Estimates from a network trained on simulations for real and hypothetical materials (not simulated directly).

ML-r²SCAN with HSE06 band edges predicts that Mg(Cd) in orthorhombic CdMgS2 (Pmc2_1) (at the defect's most favorable μ limit) (remark: further charges may be stable) has a formation energy with Fermi level in mid gap of 0.00 eV. ML-r²SCAN+rVV10 gives Vac(Ba)^{0} in monoclinic Sn3AgBa3 (C2/m) (barium chemical potential at its upper limit) a formation energy of 2.85 eV. an ML model of a dielectric-dependent hybrid with spin–orbit coupling gives the LaxY1−xGaO3 (x = 0.5)/lanthanum gallate interface on SrTiO3(001) (remark: this method failed a lab check) an electron barrier from the first layer into the second of -0.12 eV. ML-r²SCAN+rVV10 gives the chromium (110)–yttrium orthoaluminate (001) interface (remark: this method failed a lab check) a work of separation of 2.18 J/m². ML-r2SCAN gives BaCO3 (P-62m) (at 300 K) an isotopically pure lattice thermal conductivity of 2.16 W/(m K). ML-rev-vdW-DF2 gives tetragonal TePb4SeS4 (P4mm) a formation energy of -0.36 eV per atom. ML-r²SCAN+U gives monoclinic Ru3Si3O10 (C2/c) a bulk modulus of 166 GPa. ML-HSE06 gives trigonal Bi2KRb2Cl9 (P321) an estimated band gap of 3.97 eV. ML-r²SCAN with hybrid band edges gives a-Ti0.8Si0.2O2/InGaAs2 (remark: a learned potential made the glass; this method failed a lab check) an electron barrier of 1.74 eV. ML-r²SCAN+rVV10 gives the (10-14) surface of RbInSe2 (R-3m) an ionization potential of 4.81 eV. ML-r²SCAN+rVV10 predicts that Vac(P)^{0} in tetragonal Ag2SiP2 (I-42d) (phosphorus chemical potential at its upper limit) has a formation energy of 2.09 eV. ML-r2SCAN predicts that monoclinic IrNa2Rb2O4 (P2_1/c) (remark: without LO-TO splitting) has a highest zone-center phonon frequency of 696 cm⁻¹. ML-r2SCAN gives rhombohedral Pt7CaBa2B2 (R-3m) a bulk modulus of 134 GPa. ML-HSE06 predicts that rhombohedral Be4KP3 (R-3m) has an estimated band gap of 1.27 eV. ML-r2SCAN predicts that Fe-B-W amorphous alloy (25 at.% B and 12 at.% W, balance Fe) (remark: a learned potential made the glass) has a density of 9.32 g/cm³. ML-r2SCAN predicts that cubic Ge16Te8Se7S (P2_13) has a mean electron effective mass of 0.75 electron masses.